{"compound": "Mg4O3S", "space_group": "R-3m", "system": "(11-26)-oriented surface", "method": "ML-r2SCAN+rVV10", "E_vac − E_VBM [eV]": 4.73}
{"compound": "Y4Ti3SnO14", "space_group": "P6_3mc", "system": "(10-13)-oriented surface", "method": "ML-r2SCAN", "E_vac − E_VBM [eV]": 6.28}
{"compound": "Ca2Sc2S5", "space_group": "R-3m", "system": "(0001)-oriented surface", "method": "ML-r2SCAN+rVV10", "E_vac − E_VBM [eV]": 7.22}
{"compound": "Hg3Ti2O6", "space_group": "P-1", "system": "(101)-oriented surface", "method": "ML-r2SCAN", "E_vac − E_VBM [eV]": 6.82}
{"compound": "Sc2MoO6", "space_group": "C2/c", "system": "(100)-oriented surface", "method": "ML-r2SCAN+D4", "E_vac − E_VBM [eV]": 7.26}
{"compound": "KCa3NbO6", "space_group": "R-3c", "system": "(01-15)-oriented surface", "method": "ML-r2SCAN+rVV10", "E_vac − E_VBM [eV]": 4.17}
{"compound": "Sr3Ga2WO9", "space_group": "I4/mmm", "system": "(110)-oriented surface", "method": "ML-r2SCAN", "E_vac − E_VBM [eV]": 6.19}
{"compound": "BaPd(SeO3)2", "space_group": "C2/c", "system": "(100) surface", "method": "ML-r2SCAN", "E_vac − E_VBM [eV]": 5.45}
{"compound": "silver aluminate", "space_group": "Fmmm", "system": "(311)-oriented surface", "method": "ML-r2SCAN+U", "E_vac − E_VBM [eV]": 5.54}
{"compound": "CrAuO2", "space_group": "R-3m", "system": "(01-12) surface", "method": "ML-r2SCAN+U", "E_vac − E_VBM [eV]": 4.97}
{"compound": "SrSiSbP", "space_group": "Cc", "system": "(010)-oriented surface", "method": "ML-r2SCAN", "E_vac − E_VBM [eV]": 4.08}
{"compound": "CuGeTeO6", "space_group": "P-1", "system": "(-112) surface", "method": "ML-r2SCAN+rVV10", "E_vac − E_VBM [eV]": 7.32}
{"compound": "Ba2HgAs2", "space_group": "Cmc2_1", "system": "(130)-oriented surface", "method": "ML-r2SCAN+rVV10", "E_vac − E_VBM [eV]": 3.13}
{"compound": "NaUP3O11", "space_group": "P2_1/c", "system": "(100)-oriented surface", "method": "ML-r2SCAN", "E_vac − E_VBM [eV]": 7.76}
{"compound": "Ag2PtO3", "space_group": "Cm", "system": "(010)-oriented surface", "method": "ML-r2SCAN", "E_vac − E_VBM [eV]": 5.57}
{"compound": "ZnGaAsO", "space_group": "R3m", "system": "(11-20)-oriented surface", "method": "ML-r2SCAN", "E_vac − E_VBM [eV]": 5.19}
{"compound": "PbIn2Cl8", "space_group": "C2/m", "system": "(201)-oriented surface", "method": "ML-r2SCAN+rVV10", "E_vac − E_VBM [eV]": 8.00}
{"compound": "TlErP2Se6", "space_group": "P21", "system": "(001) surface", "method": "ML-r2SCAN+rVV10", "remark": "4f levels left out", "E_vac − E_VBM [eV]": 5.47}
{"compound": "CaIn2Se4", "space_group": "Cmcm", "system": "(190)-oriented surface", "method": "ML-r2SCAN+rVV10", "E_vac − E_VBM [eV]": 5.81}
{"compound": "CsReSiN4", "space_group": "P-3m1", "system": "(10-11)-oriented surface", "method": "ML-r2SCAN", "E_vac − E_VBM [eV]": 4.51}
{"compound": "K2LiAlBi2", "space_group": "Ibam", "system": "(110) surface", "method": "ML-r2SCAN", "E_vac − E_VBM [eV]": 2.82}
{"compound": "Cu4ZnW2Se7", "space_group": "Cc", "system": "(010) surface", "method": "ML-r2SCAN", "E_vac − E_VBM [eV]": 4.97}
{"compound": "Rb3(SH)S", "space_group": "C2", "system": "(110)-oriented surface", "method": "ML-r2SCAN+rVV10", "E_vac − E_VBM [eV]": 3.19}
{"compound": "CaGeAs2", "space_group": "I-42d", "system": "(312)-oriented surface", "method": "ML-r2SCAN", "E_vac − E_VBM [eV]": 4.36}